Machine-learning estimates, not calculations

Within estimated HSE06 hybrid DFT, Cd on Hf's site next to Y on Hf's site in HfO2 (Pca21) (remark: shallow levels aren't counted) is found to have an ε(-/3-) − E$_v$ of 1.46 eV.